README: all listed values are machine-learned estimates of what the stated method would give and should not be cited as calculations or measurements. Some random noise has been added.

With exchange and correlation described by surrogate r2SCAN+rVV10, the film-substrate work of separation (including relaxation, with the impurity remaining on the surface where it is more stable) for the Ru(0001)/Ti-ended tetragonal perovskite-type PbTiO3(100) junction incorporating a sheet density of 5.4e14 B atoms per cm² (remark: this method failed a lab check: a work of adhesion's change between two substrates) is about 2.4 J/m².
In the case of Cu(001) on B-ended aluminium diboride-type TiB2(0001) with C impurities at 5.1e14 cm⁻² where the two meet (remark: not checked against measurements), the interfacial work of separation (both surfaces relaxed, impurity retained by the one that binds it more strongly) from surrogate r2SCAN is about 2.6 J/m2.
For the relaxed work of separation (impurity left on the energetically preferred surface) of Cd(0001)/B-ended aluminium diboride-type AlB2(0001) with S impurities at 3.7e14 cm⁻² between film and substrate (remark: this method has passed no lab check, and failed one on pairs that react), surrogate r2SCAN+rVV10 yields about 0.9 J/m².
Applied to the Ag(111)/TaN-ended Ta2N(11-21) (ε-Fe2N structure) junction incorporating a sheet density of 8.8e14 Mg atoms per cm² (remark: this method has passed no lab check, and failed one on pairs that react), surrogate r2SCAN+rVV10 gives the relaxed work of separation (impurity left on the energetically preferred surface) as 2.2 J/m2.
The work of separation after relaxation for the Au(111)/Ti-ended TiB2(0001) (aluminium diboride structure) stack with S at 1 monolayer coverage between the layers (remark: not checked against measurements), according to surrogate r2SCAN, is 0.85 J/m2.
For Ta(110) deposited over B at 9.8 atoms per nm² on Al2O3(11-20) (corundum structure) (remark: not checked against measurements), we find the surrogate r2SCAN relaxed separation work (lower of the values for leaving the impurity on the film or on the substrate) to be 1.4 J/m2.
Based on surrogate r2SCAN, the relaxed separation work for the Ca(111)/N-ended Ta2N(11-21) (ε-Fe2N structure) stack with an amount of C equivalent to 1.25 ML between the layers (remark: not checked against measurements) is estimated at 0.6 J/m2.
Result for an overlayer of Cu(001) on TiSi-ended Mn5Si3-type Ti5Si3(10-11) with Cl at 4.1 atoms per nm² at the buried interface (remark: this method has passed no lab check, and failed one on pairs that react), surrogate r2SCAN+rVV10 level, relaxed work of separation: 1.4 J/m2.
[surrogate r2SCAN+rVV10] The work of separation after relaxation for CuAu(101) on Si-ended La2SiO5(010) (X1 oxyorthosilicate structure) with C impurities at 6.5e14 cm⁻² trapped beneath the film (remark: this method failed a lab check: a work of adhesion's change between two substrates) is 0.4 J/m2.
The short answer is that the surrogate r2SCAN+rVV10 separation energy per unit area (after relaxation, impurity kept on the side that minimizes the energy) for Mg(0001)/TiB(210) (FeB structure) with B at a coverage of 0.56 ML between film and substrate (remark: this method has passed no lab check, and failed one on pairs that react) is 2.6 J/m2.
The surrogate r2SCAN+rVV10 prediction for the film-substrate work of separation (including relaxation, with the impurity remaining on the surface where it is more stable) of the Mo(110)/tetragonal zirconia-type HfO2(101) stack with an amount of Zr equivalent to 0.89 ML between the layers (remark: this method failed a lab check: a work of adhesion's change between two substrates) is 2.1 J/m2.
